Predictions of a model fitted to DFT for materials that may not exist (not first-principles results):

Within ML-r²SCAN+rVV10, amorphous Nb61Zr21Si18 (2.649 g/cc) (remark: a learned potential made the glass) is found to have a Young modulus of 151 GPa.
Sr2TiSiO6 in P4/mmm was studied in ML-r2SCAN meta-GGA, where its clamped-ion dielectric permittivity ε(∞) equals 4.84.
Within ML-r²SCAN on a learned potential's paths, Al migration by the interstitial mechanism in AlGa3P4 in P-43m (charge: 3, path: the easiest) is found to have a barrier height for migration of 1.25 eV.
Within ML-r²SCAN+rVV10, KC4O3SF9 in P21/c is found to have an enthalpy of formation of -1.62 eV per atom.
Within ML-r2SCAN meta-GGA, Mg5TeSe3S in R-3m is found to have an ε(0) of 17.1.
The (010) surface plane of Y2TiN2 in P21/m was studied in ML-r2SCAN meta-GGA, where its E_surf equals 1.36 J/m2.
Within ML-HSE06 hybrid DFT, AlSiO3 in C2/c is found to have a predicted Eg of 5.54 eV.
Ir2ZnTi in P4/mmm was studied in ML-r2SCAN meta-GGA, where its predicted Eg equals 0.00 eV.
the K(110)/Ca-terminated CaTiO3(010) interface was studied in ML-r²SCAN+rVV10 (remark: this method failed a lab check), where its work of separation equals 0.45 J/m2.
In0.5625Ga0.4375As0.1875P0.75Sb0.0625/InP on InP(001) was studied in ML-HSE06 with spin–orbit coupling (remark: this method failed a lab check), where its conduction band offset (InP relative to In0.5625Ga0.4375As0.1875P0.75Sb0.0625) equals -0.01 eV.
Within ML-r²SCAN+rVV10, Rb5V3Cu4Te12 in C2/m (300 K) is found to have a kL (no isotope scattering) of 0.40 W/m·K.
the Zn(10-10)–monolayer SnSe interface was studied in ML-r²SCAN+rVV10 with HSE06 band edges (remark: this method failed a lab check), where its φBn equals 0.74 eV.
ZrO2 covered by largely disordered Cu3Be, with 7 O/nm² at the interface was studied in ML-r2SCAN meta-GGA (remark: a learned potential made the glass; this method failed a lab check), where its EWF equals 4.58 eV.
Within ML-HSE06 hybrid DFT, SrCa2Hf3As6O24 in C2/m is found to have a clamped-ion dielectric permittivity ε(∞) of 2.95.
Within ML-r²SCAN+rVV10, the (103) surface plane of RhNi2 in Immm is found to have a WF of 4.98 eV.
Within ML-r2SCAN meta-GGA, amorphous Si96N4 oxynitride with 64% N (remark: a learned potential made the glass) is found to have a total dielectric constant (electronic + ionic) of 7.14.
Within ML-r²SCAN+rVV10, amorphous Te49Ga28Ge23 (remark: a learned potential made the glass) is found to have a density ρ of 5.38 g/cc.
the K(110)/Ta3N5(011) interface was studied in ML-r²SCAN+rVV10 with HSE06 band edges, where its φBn equals -0.23 eV.
Within ML-HSE06 hybrid DFT, amorphous As59Te30Se11 (remark: a learned potential made the glass) is found to have a predicted gap without tail states of 1.51 eV.
S on C's site in C in Fd-3m was studied in ML-r2SCAN meta-GGA (remark: further charges may be stable), where its (+/0) defect level above the top of the valence band equals 3.54 eV.
Within ML-RPBE, the (111) surface plane of Sr3Si in Pm-3m is found to have a carbon adsorption energy calculated with the RPBE functional of 2.76 eV.
Within ML-r²SCAN, quasi-harmonic to first order, holmium orthoaluminate perovskite is found to have an αV/3 at room temperature (r2SCAN) of 6.7 ppm/K.
amorphous B72Zr14Mg7Pd7 was studied in ML-r2SCAN meta-GGA (remark: a learned potential made the glass), where its formation energy equals -0.25 eV per atom.
Within ML-HSE06 hybrid DFT, the (01-18) surface of Sr6Te3ClF11 in R3 (from the bulk band edges) is found to have a valence band maximum below the vacuum level of 4.49 eV.
Within ML-r²SCAN+rVV10, the (012) surface plane of Mg4In3Bi4 in Immm is found to have an E_surf of 0.42 J/m2.
Within ML-r2SCAN meta-GGA, Hf2Al7Ge5Ir in P4/mmm is found to have a free-carrier plasma frequency of 4.50 eV.
Within ML-r²SCAN with HSE06's shift, amorphous Si0.59Ba0.27Ta0.09La0.05O1.36N0.26 (remark: a learned potential made the glass; this method failed a lab check) is found to have a predicted Tauc bandgap Eg of 4.75 eV.
Within ML-HSE06 hybrid DFT, nitrogen incorporated on the sulfur sublattice in strontium sulphide (SrS) in Fm-3m (remark: further charges may be stable) is found to have a (0/−) defect level above the top of the valence band of 1.85 eV.
Li6CuAl4O10 in P-1 was studied in ML-r²SCAN and HSE06, where its clamped-ion dielectric permittivity ε(∞) equals 2.96.
amorphous Zr56Ta44 (2.680 g/cc) was studied in ML-r²SCAN+rVV10 (remark: a learned potential made the glass), where its Young modulus equals 103 GPa.
Within ML-r2SCAN meta-GGA, Sc3Ta3In4N12 in P1 is found to have an incompressibility of 177 GPa.
Within ML-r²SCAN with hybrid band edges, amorphous Zr0.9Si0.1Se1.22N0.52 on 4H-SiC (remark: a learned potential made the glass; this method failed a lab check) is found to have a conduction band discontinuity (Zr0.9Si0.1Se1.22N0.52 minus 4H-SiC) of 0.00 eV.